compound; space group; theory; calculated density [g/cm^3]
Sc6Mg5Ga; Cmmm; ML-DFT (r2SCAN); 2.83
Pd6NiTe; Fm-3m, cubic; ML-DFT (r2SCAN); 11.2